Calculated results with some random noise added

When the N_i-N_i complex in baddeleyite-type hafnium oxide is calculated with approximate HSE06 (remark: the host may rearrange around N_i–N_i(-4); N_i–N_i(-4) may not be converged), the (2-/4-) defect level above the top of the valence band is 3.88 eV.